Predictions of a model fitted to DFT for known or invented materials (not calculations):

[ML-r2SCAN] KSrB3O6 in #20 (remark: without LO-TO splitting): highest Γ-point phonon frequency = 1513 cm^-1